Surrogate-model predictions

| formula | space group | system | theory | result |
|---|---|---|---|---|
| InGaZnO₄ (IGZO) | P2/m, No. 10 | P-Ta pair (P(Zn)–Ta(In)), ordered arrangement of the alloy atoms | ML-predicted hybrid DFT (HSE06) | E_bind for (P(Zn)-Ta(In))⁵⁺ from P(Zn)³⁺ + Ta(In)²⁺ (energy cost of separating the pair) -1.3 eV |
| monoclinic hafnium oxide | P2₁/c, No. 14 | Re-Sn pair (Re(Hf)–Sn(Hf)) | ML-estimated hybrid DFT (HSE06) | E_bind for (Re(Hf)-Sn(Hf))³⁺ from Re(Hf)³⁺ + Sn(Hf)⁰ (energy cost of separating the pair) 0.17 eV |
| zincblende SiGe | - | C-F pair (C(Si)–F(Si)), ordered arrangement of the alloy atoms | ML-hybrid DFT (HSE06) | E_bind for (C(Si)-F(Si))⁰ from C(Si)⁰ + F(Si)⁰ (energy cost of separating the pair) 0.47 eV |
| Si (silicon) | - | B-Cl pair (B(Si)–Clᵢ) | ML-estimated hybrid DFT (HSE06) | E_bind for (B(Si)-Clᵢ)⁰ from B(Si)⁻ + Clᵢ⁺ (energy cost of separating the pair) 0.77 eV |